Compound; Symmetry; Theory; Effective mass of electrons [m0]
Cl8CoMg3; R-3m; ML-r²SCAN+U+rVV10; 28